compound, space group, method, result
MgFeTe2, P4/mmm, ML-r²SCAN+rVV10, density ρ 5.83 g/cc
monoclinic CaSnSe2, Pm, ML-r²SCAN+rVV10, hole DOS effective mass 0.336 m_0
tetragonal SrCu4Mg4, I4/m, ML-DFT (r2SCAN), interband imaginary permittivity ε″ at 3 eV 5.98
hexagonal Rb8Cd8AgF25, P-6m2, ML-r²SCAN+SOC, spin splitting of the valence band 0.01 meV